Estimates for ideal, clean interfaces

When the orthorhombic Sr2Sn(001)/orthorhombic CaSnO3(010) interface is calculated with ML-estimated r2SCAN+rVV10, the work of separation is 1.9 J/m².
We ran ML-estimated r2SCAN+rVV10 on P63/mcm Hf5Ge3(10-10) on R-3m NaInS2(10-14) (remark: this method failed a lab check: work of separation) and found that its work of separation is 2.2 J/m².
We ran ML-estimated r2SCAN+rVV10 on Hf(0001) on MgB2(10−11) (aluminium diboride structure) (remark: this method has passed no lab check, and failed one on pairs that react) and found that its work of separation is 4.1 J/m².
When the hexagonal ScB2(11-20)/tetragonal Ta3B2(110) interface is calculated with ML-estimated r2SCAN+rVV10, the work of separation is 4.7 J/m².
When the tetragonal TaO2(110)/cubic ThRh3(111) interface is calculated with ML-estimated r2SCAN+rVV10, the work of separation is 2.2 J/m².
When the cubic Th(100)/cubic V3Si(100) interface is calculated with ML-estimated r2SCAN+rVV10, the work of separation is 3.2 J/m².
When the tetragonal Ti5Si4(001)/tetragonal CaO2(001) interface is calculated with ML-estimated r2SCAN+rVV10 (remark: this method failed a lab check: work of separation), the work of separation is 6.7 J/m².
When the rhombohedral Ni3Se2(10-11)/orthorhombic SrNbO3(010) interface is calculated with ML-estimated r2SCAN+rVV10, the work of separation is 1.6 J/m².
When P6/mmm ScB2(0001) on P63/mmc Nb2AlC(0001) is calculated with ML-estimated r2SCAN+rVV10, the work of separation is 8.7 J/m².
When the hexagonal YCo5(10-10)/tetragonal MoB(001) interface is calculated with ML-estimated r2SCAN+rVV10, the work of separation is 4.5 J/m².
When the rhombohedral Ti5Al2C3(0001)/cubic GaAs(111)A interface is calculated with ML-estimated r2SCAN+rVV10 (remark: this method failed a lab check: work of separation), the work of separation is 3 J/m².
We ran ML-estimated r2SCAN+rVV10 on the Ni2Si(100)/W(110) interface (remark: this method has passed no lab check, and failed one on pairs that react) and found that its work of separation is 4.4 J/m².
We ran ML-estimated r2SCAN+rVV10 on the KBr(001)/NiAl(110) interface (remark: this method failed a lab check: a work of adhesion's change between two substrates) and found that its work of separation is 0.4 J/m².
We ran ML-estimated r2SCAN+rVV10 on P4/nmm LaOF(101) on Pm-3m BaZrO3(100) and found that its work of separation is 1.2 J/m².
We ran ML-estimated r2SCAN+rVV10 on the orthorhombic NiGe(001)/hexagonal Pt2Ge(10-10) interface and found that its work of separation is 2.8 J/m².
We ran ML-estimated r2SCAN+rVV10 on the orthorhombic RuAs2(010)/orthorhombic LaAsTe(001) interface and found that its work of separation is 1 J/m².